Rough figures, taken from calculations and perturbed at random

According to approximate HSE06, a defect pair of S on the O site and a F interstitial in monoclinic hafnium oxide (remark: S_O–F_i(+3) can rearrange into a lower defect; S_O–F_i can rearrange into a lower defect; the host may rearrange around S_O–F_i(+3)) has an ε(+3/+2) − E_v of 1.28 eV.